The numbers that follow are not calculations or measurements: all are machine-learned estimates of what the specified method would give. Some random noise has been added.

In this work, the bulk-to-interface transfer energy (dopant energy at the best interface site minus that in the semiconductor) for substitutional Sn at the Ti2AlN/Si(100) interface (remark: an idealized interface) at the ML-r²SCAN level is -0.9 eV.
Entry for Sc at an interstitial site at the buried interface of W-covered Si(110) (remark: an idealized interface): ML-r²SCAN interfacial segregation energy (energy at the preferred interface site, taking the semiconductor interior as zero) = -2.55 eV.
For Sn on a host lattice site at the Mg/Si(100) interface (remark: an idealized interface), the bulk-to-interface segregation energy expected from ML-r²SCAN is about -0.4 eV.
The short answer is that the ML-r²SCAN minimum segregation energy (interface minus semiconductor interior, at the most favourable site) for an extra H atom between lattice sites located at the SiGe(110)/Zr5Ge3 (Mn5Si3 type) boundary (remark: an idealized interface) is about -1.2 eV.
Going by ML-r²SCAN, the segregation energy (energy change on moving the dopant from inside the semiconductor to its most stable interface site) for Sb substituting for Si at the plane of contact between ZrGe2 and Si(100) (remark: an idealized interface) should be -0.9 eV.
For the Sc interstitial at the junction of WGe2 and Si(111) (remark: an idealized interface), the solute segregation energy (energy with the dopant at its preferred interface site less that with it in the semiconductor) expected from ML-r²SCAN is about -2.0 eV.
For the best-site segregation energy (interface minus semiconductor interior) of one Ta atom in an interstitial position at the boundary between Si(111) and a film of LaH2 (relaxed from COD 1538926) (remark: an idealized interface), ML-r²SCAN yields about -0.4 eV.
The ML-r²SCAN data give the segregation energy per dopant atom for B on a host lattice site at the plane of contact between Mo3Si (A15) and Ge(111) (remark: an idealized interface) as -0.5 eV.
In the case of a single Cl interstitial at the interface that Si(100) forms with LaSn3 (relaxed from COD 5910073) (remark: an idealized interface), the dopant segregation energy (best interface site relative to the semiconductor interior, negative if the interface is preferred) from ML-r²SCAN is -5.2 eV.
System: Ga on Si(110) with an interstitial Cr atom at the interface (remark: an idealized interface); functional: ML-r²SCAN; interfacial segregation energy: about -1.7 eV.
For interstitial C in the interfacial region of Li/Ge(110) (remark: an idealized interface), ML-r²SCAN gives the interfacial segregation energy (energy at the preferred interface site, taking the semiconductor interior as zero) as -2.78 eV.
Question: For an extra Zr atom between lattice sites at the interface of BaGe on Si(100) (remark: an idealized interface), what is the segregation energy (minimum dopant energy over interface sites minus its energy within the semiconductor) in ML-r²SCAN? Answer: about -0.8 eV.
System: the Li_i defect at the buried interface of Gd5Si3-covered Ge(111) (remark: an idealized interface); functional: ML-r²SCAN; segregation energy (dopant energy at the best interface site minus that inside the semiconductor): -0.9 eV.
Question: For one S atom in place of a host Ge atom at the junction of Hf2Ga3 and Ge(111) (remark: an idealized interface), what is the segregation energy in ML-r²SCAN? Answer: -3.0 eV.
